Machine-learning estimates, not calculations

| formula | method | remark | work of separation [J/m^2] |
|---|---|---|---|
| cubic V3Sb(110)/tetragonal AlInP2(112) [zincblende (110)] junction | ML-r²SCAN+rVV10 | this method failed a lab check: work of separation | 3.75 |
| orthorhombic Cu2GeTe3(101)/cubic YIr2(100) junction | ML-r²SCAN+rVV10 | - | 2.79 |
| hexagonal WN(10-10)/hexagonal Dy(0001) junction | ML-r²SCAN+rVV10 | - | 3.51 |
| orthorhombic ScSi(010)/monoclinic LaTaO4(100) junction | ML-r²SCAN+rVV10 | this method failed a lab check: work of separation | 1.73 |
| Pm-3m FeCo(110) on P-3m1 ThCu2P2(10-11) | ML-r²SCAN+rVV10 | this method failed a lab check: work of separation | 2.85 |
| tetragonal Ti2N(110)/cubic TaN(100) junction | ML-r²SCAN+rVV10 | - | 4 |
| rock-salt InTe(100)/cubic Ca3SnO(100) junction | ML-r²SCAN+rVV10 | this method failed a lab check: work of separation | 0.84 |
| orthorhombic Sn2S3(001)/rock-salt MgO(100) junction | ML-r²SCAN+rVV10 | - | 0.36 |
| tetragonal Mo5Si3(100)/tetragonal Ta2Si(101) junction | ML-r²SCAN+rVV10 | - | 4.55 |
| Cmcm CrB(111) on P63/mmc Mo2GaC(0001) | ML-r²SCAN+rVV10 | - | 5.73 |
| C15 PrMg2(110)/cubic SrS(100) junction | ML-r²SCAN+rVV10 | this method failed a lab check: work of separation | 0.78 |
| tetragonal Pt3Ge(101)/tetragonal VNi3(112) junction | ML-r²SCAN+rVV10 | - | 4.16 |
| hexagonal Ti3Se4(10-10)/cubic Fe3O4(110) junction | ML-r²SCAN+rVV10 | - | 2.01 |
| tetragonal Sr4P2O(101)/cubic NaBr(100) junction | ML-r²SCAN+rVV10 | - | 0.45 |
| P-3m1 SrMg2Sb2(10-11) on Cmcm Ta3N5(001) | ML-r²SCAN+rVV10 | - | 1.23 |
| rhombohedral NaErS2(0001)/orthorhombic YCuS2(001) junction | ML-r²SCAN+rVV10 | - | 0.71 |
| cubic YMg(100)/cubic Ir(100) junction | ML-r²SCAN+rVV10 | - | 4.9 |
| P63mc CdBr2(0001) on Pnma BaI2(001) | ML-r²SCAN+rVV10 | - | 0.18 |
| R-3m CdCl2(0001) on F-43m InSb(110) | ML-r²SCAN+rVV10 | - | 0.15 |
| Pbcn V2C(110) on Pm-3m NiAl(110) | ML-r²SCAN+rVV10 | - | 4.1 |
| rhombohedral LiPb(10-11)/InSe(0001) (P-6m2) junction | ML-r²SCAN+rVV10 | this method failed a lab check: work of separation | 0.64 |
| TaN(10-10) (P-62m)/tetragonal AgAlSe2(103) junction | ML-r²SCAN+rVV10 | this method failed a lab check: work of separation | 2.2 |
| I4/mmm ZrH2(112) on Pm-3m HoHg(110) | ML-r²SCAN+rVV10 | - | 2.11 |
| orthorhombic Sr3GeO(010)/orthorhombic MgSiN2(010) junction | ML-r²SCAN+rVV10 | - | 1.64 |